Estimated by a model fitted to DFT

Within ML-predicted r²SCAN+rVV10, a F-43m ZnTe(100)/P4/nmm PrSF(001) junction is found to have a work of separation of 0.39 J m-2.
Pnma ZrPtGe(001) on P63mc MgTe(10-10) was studied in ML-predicted r²SCAN+rVV10 (remark: this method failed a lab check: work of separation), where its work of separation equals 1.12 J m-2.